Estimates, from a fitted model

# ML-estimated formation enthalpy [eV/atom]; ML-estimated coefficient of thermal conductivity [W/(m K)]; ML-estimated Debye temperature Θ_D [K]
NiSi2O5 (Cmcm) -2.6 6.5 684
BClO -1.9 5.2 243
ErBe13Cd3Au3 -0.21 25 449
Fe-In compound FeIn 0.02 10 284
cesium silver selenide (CsAgSe) (P4/nmm) -0.8 0.56 149
TcO3 (technetium trioxide) -1.4 90 381
Ir-Co compound Ir3Co 0.01 69 386
PIO -0.9 3.0 160
CrCdBr2Cl3 -1.2 1.1 181
TaNa2Nb2Cl17 -1.5 0.79 167
Cd2CuH6O6 -1.1 2.7 362
cesium lithium neodymium fluoride (CsLiNdF5) -3.7 1.0 244
Cd3Te2Cl2 (I213) -0.8 0.56 150
gadolinium aluminum selenide (Gd3Al5Se12) -1.5 1.2 245
NaCa6Zn4As7 -1.0 1.9 298
yttrium gallium sulfide (Y6Ga4S15) -1.8 2.1 319